According to ML-HSE06 + spin-orbit coupling, GaSb/In0.5625Ga0.4375As0.875P0.125 on In0.125Al0.875As(001) (remark: this method failed a lab check) has an Ev(GaSb) - Ev(In0.5625Ga0.4375As0.875P0.125) of 0.98 eV.

At the ML-r²SCAN with HSE06's shift level, Ge0.08Si0.48Te0.44 glass (remark: a learned potential made the glass; this method failed a lab check) shows an estimated Tauc bandgap Eg of 0.97 eV.

According to ML-r²SCAN+rVV10, the Ag–K antisite pair in cubic K7Ag36Te22 [Fm-3m] (charge: 0) has an energy required to interchange two atoms on nearby lattice sites of 1.34 eV.

At the ML-r²SCAN+rVV10 with HSE06 band edges level, a Cu dopant on a Ga site in orthorhombic InGaSe3 [Cmc2_1] (remark: further charges may be stable) shows a charge-state transition level (0/-) referenced to the VBM of 0.75 eV.

According to ML-r²SCAN+rVV10, orthorhombic SrAgScTe3 [Pnma] has an electron effective mass m* of 0.78 m_e.

At the ML-r2SCAN level, tetragonal Sr5Pd2Au [I4/mcm] shows a shear modulus G of 13.2 GPa.

At the ML-r²SCAN+U level, tetragonal TiSnO4 [P-42_1m] shows an electron effective mass m* of 1.27 m_e.

At the ML-r2SCAN level, the (001) facet of tetragonal Ti3NbCu2 [P4mm] shows a specific surface energy of 1.96 J m-2.

At the ML-r²SCAN+rVV10 level, monoclinic CrNdLa4 [P2/m] shows a B0 of 27.2 GPa.

According to ML-r²SCAN+rVV10, R-3m PtCoO2(01-12) on P63/mmc Al5C3N(0001) (remark: this method failed a lab check) has a work of separation of 1.59 J m-2.

According to ML-HSE06 + spin-orbit coupling, the AlGaAs (Al content 50%)/Al0.875Ga0.125As0.625P0.375 heterojunction, pseudomorphic on GaAs(001) (remark: this method failed a lab check) has an Ev(Al0.5Ga0.5As) - Ev(Al0.875Ga0.125As0.625P0.375) of 0.35 eV.

According to ML-r²SCAN+rVV10, the TaN(110)/antimonene monolayer junction has an unrelaxed work of separation W_sep of 2.48 J m-2.

According to ML-HSE06, a vanadium dopant on a Ti site in orthorhombic Cs8Ti3Zn6O16 [P2_12_12] (remark: further charges may be stable) has a charge-state transition level (0/-) referenced to the VBM of 3.91 eV.

At the ML-r2SCAN level, monoclinic Tl2ZnSnSe3S [C2/m] shows a hole effective mass of 0.57 m_e.

At the ML-r2SCAN level, hexagonal BaMn3O4 [P-62c] shows a κL (avg., isotopically pure, 300 K, r2SCAN-BTE) of 3.8 W/(m K).

At the ML-r2SCAN level, Sr5Zn2Cd3Au25 [I-4m2] shows a B0 of 95 GPa.